Calculated results with some random noise added

[approximate HSE06] calcium difluoride (CaF2) [#225], O_F–F_i pair: Eb for neutral pair from neutral constituents (energy released on pairing) = 2.55 eV
[approximate HSE06] α-aluminum(III) oxide [#167], Si_Al–Vac_O pair (remark: Si_Al–v_O can rearrange into a lower defect): Eb for Si_Al^{+} + Vac_O^{2+} → (Si_Al–Vac_O)^{3+} (energy released on pairing) = -0.88 eV
[approximate HSE06] zincblende carborundum, B_Si–Vac_Si pair (remark: B_Si–v_Si can rearrange into a lower defect; v_Si can rearrange into a lower defect): Eb for n-type limit, EF = Ec (energy released on pairing) = -0.49 eV
[approximate HSE06] monoclinic hafnium(IV) oxide [#14], N_O–Nb_Hf pair: Eb for N_O^{-} + Nb_Hf^{+} → (N_O–Nb_Hf)^{0} (energy released on pairing) = 0.71 eV
[approximate HSE06] wurtzite zinc monoxide [#186], Na_Zn–Vac_O pair (remark: a level of Na_Zn may be missing): Eb for Na_Zn^{-} + Vac_O^{0} → (Na_Zn–Vac_O)^{-} (energy released on pairing) = 0.32 eV
[approximate HSE06] 2H-moly disulfide [#194], F_S–H_i pair: Eb for neutral pair from neutral constituents (energy released on pairing) = 1.37 eV
[approximate HSE06] hexagonal gallium mononitride, Ca_Ga–F_i pair (remark: Ca_Ga–F_i(0) can rearrange into a lower defect; Ca_Ga–F_i can rearrange into a lower defect): E(0/-) - E_VBM = 0.61 eV
[approximate HSE06] monoclinic gallium sesquioxide, In_Ga–Vac_O pair: Eb for In_Ga^{0} + Vac_O^{2+} → (In_Ga–Vac_O)^{2+} (energy released on pairing) = 0.29 eV
[approximate HSE06] β-trisilicon tetranitride, As_i diffusion, singly positive: migration energy barrier along the [0 0 1] direction = 0.23 eV
[approximate HSE06] cubic yttrium sesquioxide [#206], Ge_Y–Vac_O pair: E(3+/+) - E_VBM = 2.38 eV
[approximate HSE06] indium gallium zinc oxide (InGaZnO4) [#10], Vac_In–H_i pair, an ordered alloy (remark: the host may rearrange around v_In–H_i(+1); the host may rearrange around v_In(0)): Eb for Vac_In^{0} + H_i^{+} → (Vac_In–H_i)^{+} (energy released on pairing) = 2.07 eV
[approximate r2SCAN] Y3Al5O12 [Ia-3d], Cu migration by the interstitial mechanism, garnet, charge +1: ΔEm for 3D migration = 0.84 eV